Predictions of a model fitted to DFT (not first-principles results):

ML-r²SCAN run on Nb4GeB2P (Cmm2) finished: plasma frequency = 3.50 eV
ML-DFT-LDA run on (2 1 0)-oriented GaScSi surface (Pnma) finished: work function φ = 4.37 eV
ML-r2SCAN with HSE06 band edges run on Mg4O9As2 (P21/c), O-site Cl, defect formation energy minimized over growth conditions (remark: further charges may be stable) finished: ΔHf (EF = E_VBM + Eg/2) = 1.42 eV
ML-HSE run on Sn17Se3 (Pmma) finished: estimated bandgap = 0.00 eV
ML-HSE06+SOC run on In0.9375Al0.0625As0.5P0.5/In0.6875Al0.3125As heterojunction (substrate: Cd0.25Mg0.75Se(110)) (remark: this method failed a lab check) finished: conduction band offset ΔEc (positive if lower in In0.9375Al0.0625As0.5P0.5) = 0.12 eV
ML-PBE0 run on SrMgTi2O6 (C2) (remark: without LO-TO splitting) finished: ω_max(Γ) = 779 cm^-1
ML-r²SCAN run on Fe3InPd2 (P63/mmc) finished: B0 = 147 GPa
ML-r²SCAN run on (0 0 1)-oriented LaHfO6As surface (P21/c) finished: surface energy = 0.90 J/m2
ML-r2SCAN with HSE06 band edges run on HfGa2/Ge (001) interface (remark: this method failed a lab check) finished: Schottky barrier height for electrons = 0.43 eV
ML-GGA-PBEsol run on V3Ni10W2 (P42/n) finished: shear modulus = 105 GPa
ML-r2SCAN with HSE06 band edges run on PtIn2 on Si(111), with segregated P (remark: this method failed a lab check) finished: Schottky barrier height for electrons = 0.54 eV
ML-r2SCAN+rVV10 with HSE06 band edges run on R-3m KPrO2(0001) on Pm-3m BaSnO3(110), fit 2 (remark: 4f levels left out) finished: valence band offset ΔEv (positive if lower in BaSnO3) = 2.41 eV
ML-r²SCAN run on UZr3C4 (I4132), neutral C vacancy, C-rich finished: formation energy E_f = 1.55 eV
ML-HSE run on Ag2SrGeTeS3 (P1) finished: high-frequency dielectric constant = 6.51
ML-r²SCAN run on GdNO5H2 (P21) finished: average electron effective mass = 13.2 m0
ML-r2SCAN+U run on LaB3O6 (C2/c) finished: shear modulus = 57 GPa